{"compound": "Ge1 Ni2 Pd6 Sn2 Te1", "space_group": "Cmmm", "system": "(131) facet", "method": "ML-RPBE", "RPBE-calculated hydrogen adsorption energy ΔE_H* [eV]": -0.31}
{"compound": "BAs (110) [F-43m] contacted by Sc5Ge3 (0001) [P6_3/mcm]", "method": "ML-r2SCAN+rVV10 with HSE06 band edges", "remark": "this method failed a lab check", "Ec − EF at the interface [eV]": 1.31}
{"compound": "junction between AlxGa1−xAs (x = 0.1875) and AlSb, strained to GaAs (001)", "method": "ML-HSE06+SOC", "remark": "this method failed a lab check", "conduction band offset Ec(AlSb) − Ec(Al0.1875Ga0.8125As) [eV]": -0.13}
{"compound": "junction between YScxIn1−xO3 (x = 0.75) and CaxPb1−xHfO3 (x = 0.5), strained to K0.5Na0.5TaO3 (001)", "method": "an ML model of a dielectric-dependent hybrid+SOC", "remark": "this method failed a lab check", "conduction band offset Ec(Ca0.5Pb0.5HfO3) − Ec(YSc0.75In0.25O3) [eV]": -1.35}
{"compound": "A15 W", "system": "dilute solid solution of hafnium", "method": "ML-DFT-r2SCAN", "solution enthalpy referenced to the pure solute element [eV]": 0.24}
{"compound": "Ca1 Pt1 Sr1 Y2", "space_group": "P4/mmm", "method": "ML-DFT-r2SCAN", "enthalpy of formation [eV per atom]": -0.48}
{"compound": "Al2 Cu1 O4 V1", "space_group": "I-42m", "system": "(110) facet", "method": "ML-DFT-r2SCAN", "surface formation energy [J m⁻²]": 1.32}
{"compound": "Ca5 Ga2 Sb6", "space_group": "Pbam", "system": "C_Sb defect, growth conditions giving the lowest defect formation energy", "method": "ML-r2SCAN+rVV10 with HSE06 band edges", "remark": "further charges may be stable", "formation energy for EF in the middle of the band gap [eV]": 3.11}
{"compound": "TiO2-HfO2-Al2O3 glass (molar ratio 61.2:29.5:9.3)", "method": "ML-DFT-r2SCAN", "remark": "a learned potential made the glass", "static dielectric constant": 22.1}
{"compound": "Ga2 Mn1 Ni9", "space_group": "P4/mmm", "method": "ML-DFT-r2SCAN", "bulk elastic modulus [GPa]": 197}
{"compound": "F2 S7 Sn4", "space_group": "C222_1", "method": "ML-r2SCAN+rVV10", "bulk elastic modulus [GPa]": 29.2}
{"compound": "Zr3In on InGaP2(001)", "method": "ML-r2SCAN with HSE06 band edges", "remark": "this method failed a lab check", "Ec − EF at the interface [eV]": 0.66}
{"compound": "La1 Mg4 Zn2", "space_group": "Pnnm", "system": "(101) facet", "method": "ML-DFT-r2SCAN", "WF [eV]": 3.42}
{"compound": "HfO2-Ta2O5-SiO2 glass (molar ratio 74:10.5:15.5)", "method": "ML-DFT-r2SCAN", "remark": "a learned potential made the glass", "static dielectric constant": 16.0}
{"compound": "CuMgVO4", "space_group": "Cmcm", "system": "As on O's site", "method": "ML-DFT-HSE06", "remark": "further charges may be stable", "ε(0/-) − Ev [eV]": 1.35}
{"compound": "Al2O3-HfO2-SiO2 glass (molar ratio 42.9:44.3:12.9)", "method": "ML-DFT-r2SCAN", "remark": "a learned potential made the glass", "static dielectric constant": 11.2}
{"compound": "Pt3Sn (111)–1L-HfS2 interface", "method": "ML-r2SCAN+rVV10 with HSE06 band edges", "remark": "this method failed a lab check", "Ec − EF at the interface [eV]": 0.44}
{"compound": "junction between Al0.3125Ga0.6875As0.625P0.375 and Si1−xGex (x = 0.53125), strained to GaP (001)", "method": "ML-HSE06+SOC", "remark": "this method failed a lab check", "conduction band offset Ec(Si0.46875Ge0.53125) − Ec(Al0.3125Ga0.6875As0.625P0.375) [eV]": -0.19}
{"compound": "Cu1 In1 S1 Se1", "space_group": "R3m", "system": "(0001) facet", "method": "ML-r2SCAN+rVV10", "surface formation energy [J m⁻²]": 0.38}
{"compound": "Al1 Ir1 Sc4", "space_group": "F-43m", "system": "(100) facet", "method": "ML-DFT-r2SCAN", "WF [eV]": 3.24}
{"compound": "Sc2O3-Y2O3-TiO2 glass (molar ratio 53.8:17.1:29.1)", "method": "ML-DFT-r2SCAN", "remark": "a learned potential made the glass", "static dielectric constant": 21.4}
{"compound": "La2O3-Al2O3-SiO2 glass (molar ratio 51.3:25.7:23)", "method": "an ML model of a learned potential", "specific mass [g/cm^3]": 5.01}
{"compound": "Cu4 Hf1 O4", "space_group": "P2_1/c", "method": "ML-DFT-r2SCAN", "predicted energy gap [eV]": 0.93}
{"compound": "Ga1 La1 O3", "space_group": "R-3c", "system": "interchange of one Ga atom and one La atom, charge: 0", "method": "ML-DFT-r2SCAN", "close anti-site pair energy [eV]": 5.43}